Estimated by a model fitted to DFT

crystal	space group	system	method	remark	result
m-ZrO2	-	Lu-Si pair (Lu_Zr–Si_Zr)	ML-estimated HSE	-	pair binding energy (> 0 is attractive) for neutral pair from neutral constituents 0.77 eV
monoclinic HfO2	-	P-W pair (P_Hf–W_Hf)	ML-HSE	-	pair binding energy (> 0 is attractive) for P_Hf[+1] + W_Hf[+2] -> (P_Hf-W_Hf)[+3] 0.39 eV
rutile SnO2	P42/mnm, no. 136	Hf-Cu pair (Hf_Sn–Cu_i)	estimated HSE	-	pair binding energy (> 0 is attractive) for neutral pair from neutral constituents 0.29 eV
BN	F-43m	Cd on B's site next to interstitial B	surrogate HSE	shallow levels aren't counted	transition level (0/-2) above E_v 5.33 eV